crystal & space group & functional & ΔH$_f$ [eV atom⁻¹] \\
\hline
Fe$_4$Ga$_9$Zn$_{12}$Y$_2$Si$_3$ & R3m & ML-r2SCAN & -0.17 \\
Sc$_3$Y$_3$Ba$_2$As$_2$S$_{10}$ & P$\bar{3}$m1 & ML-r2SCAN & -2.08 \\